Learned estimates of DFT results for possibly hypothetical materials (not first-principles results)

Calculations on a substitutional potassium impurity at the oxygen site in defect pyrochlore sodium antimonate with ML-DD-RSH-CAM (remark: further charges may be stable) yield a (0/+1) thermodynamic transition level above the valence band edge of 4.67 eV. Calculations on a substitutional niobium impurity at the tin site in stannite copper magnesium tin sulfide with ML-HSE06 (remark: further charges may be stable) yield a (0/+1) thermodynamic transition level above the valence band edge of 0.76 eV. With ML-PBE0, we obtain for a substitutional niobium impurity at the hafnium site in hafnia (P2_1/c, monoclinic) (remark: further charges may be stable) a (0/+1) thermodynamic transition level above the valence band edge of 3.87 eV. With ML-HSE06, we obtain for a substitutional calcium impurity at the gallium site in gallium nitride (P6_3mc, hexagonal) (remark: further charges may be stable) a (0/+1) thermodynamic transition level above the valence band edge of 0.04 eV. With ML-HSE06, we obtain for a silver monovacancy in LaAg3(CN)6·3H2O (P6_3/mcm, hexagonal) (remark: further charges may be stable) a (0/+1) thermodynamic transition level above the valence band edge of 0.31 eV. Calculations on a substitutional arsenic impurity at the silicon site in silicon ditelluride (P2_1/c, monoclinic) with ML-HSE06 (remark: further charges may be stable) yield a (0/+1) thermodynamic transition level above the valence band edge of 0.58 eV. Calculations on a substitutional silicon impurity at the aluminum site in AlAs2Ga (P-4m2, tetragonal) with ML-HSE06 (remark: further charges may be stable) yield a (0/+1) thermodynamic transition level above the valence band edge of 1.83 eV. With ML-HSE06, we obtain for an antimony monovacancy in Cd2MgSb2 (I4_1/acd, tetragonal) (remark: further charges may be stable) a (0/+1) thermodynamic transition level above the valence band edge of 0.51 eV. Calculations on a substitutional fluorine impurity at the oxygen site in AgCsO (I4/mmm, tetragonal) with ML-r2SCAN+rVV10 with HSE06 band edges (remark: further charges may be stable) yield a (0/+1) thermodynamic transition level above the valence band edge of 1.78 eV. With ML-HSE06, we obtain for a substitutional molybdenum impurity at the tantalum site in tri-α-PbO2-type zinc tantalate (remark: further charges may be stable) a (0/+1) thermodynamic transition level above the valence band edge of 2.99 eV. With ML-HSE06, we obtain for a substitutional niobium impurity at the silicon site in AsCdPSi (Cc, monoclinic) (remark: further charges may be stable) a (0/+1) thermodynamic transition level above the valence band edge of 0.52 eV. With ML-r2SCAN with HSE06 band edges, we obtain for a substitutional niobium impurity at the zinc site in MgSSeZn (P3m1, trigonal) (remark: further charges may be stable) a (0/+1) thermodynamic transition level above the valence band edge of 1.85 eV. With ML-HSE06, we obtain for a substitutional carbon impurity at the nitrogen site in N10Si7Sr (Pc, monoclinic) (remark: further charges may be stable) a (0/+1) thermodynamic transition level above the valence band edge of 1.01 eV. Calculations on an oxygen monovacancy in Al2O9Sc4 (P2_1/c, monoclinic) with ML-DD-RSH-CAM (remark: further charges may be stable) yield a (0/+1) thermodynamic transition level above the valence band edge of 5.64 eV. Calculations on O vacancy in Cs2Zr(TeO3)2F2 (P2) with ML-DD-RSH-CAM (remark: further charges may be stable) yield a (0/+1) thermodynamic transition level above the valence band edge of 3.77 eV. Calculations on a substitutional magnesium impurity at the sodium site in Na2S4SnZn (Pc, monoclinic) with ML-r2SCAN+rVV10 with HSE06 band edges (remark: further charges may be stable) yield a (0/+1) thermodynamic transition level above the valence band edge of 2.72 eV.